{"formula": "IrPtRu2Sc4", "sg": "No. 166", "xc": "ML-r2SCAN meta-GGA", "enthalpy of formation [eV atom⁻¹]": -0.96}
{"formula": "Cu3V2As4O18", "sg": "No. 64", "case": "Mo substituting for vanadium (Mo_V)", "xc": "ML-r2SCAN+rVV10 with HSE06 band edges", "remark": "further charges may be stable", "(0/-) defect level above the top of the valence band [eV]": 3.22}
{"formula": "Sc31CuO32S16", "sg": "No. 12", "xc": "ML-r2SCANh", "enthalpy of formation [eV atom⁻¹]": -3.26}
{"formula": "Ga6Pb14S80 glass", "xc": "an ML model of a learned potential", "specific mass [g cm⁻³]": 3.18}
{"formula": "ZrZnGd2O6", "sg": "No. 164", "case": "vanadium substituting for Zr", "xc": "ML-r2SCAN with HSE06 band edges", "remark": "further charges may be stable", "(0/-) defect level above the top of the valence band [eV]": 3.08}
{"formula": "Hf0.57Si0.43OxNy glass (N/(N+O) = 0.06)", "xc": "ML-r2SCAN with HSE06's shift", "remark": "a learned potential made the glass; this method failed a lab check", "predicted Eg (Tauc) [eV]": 5.16}
{"formula": "Fm-3m Rh(111) on P63/mmc MoTe2(0001)", "xc": "ML-r2SCAN+rVV10", "remark": "this method failed a lab check", "work of separation W_sep [J/m^2]": 1.62}
{"formula": "crystalline Mn3ZrN4 on a-HfO2", "xc": "ML-r2SCAN meta-GGA", "remark": "a learned potential made the glass", "rigid work of separation [J/m^2]": 1.93}